Machine-learning estimates, not calculations

| formula | space group | case | method | result |
|---|---|---|---|---|
| wurtzite GaN | P63mc | nearest-neighbour configuration of Nb substituting for Ga and an extra N atom between lattice sites | surrogate HSE06 | neutral binding energy 2.04 eV |
| 4H-SiC | P63mc | F substituting for C adjacent to Cr at a site normally held by Si | estimated HSE06 | binding energy (positive if they attract) (Cr_Si(0) + F_C(+2) → Cr_Si–F_C(+2)) 1.41 eV |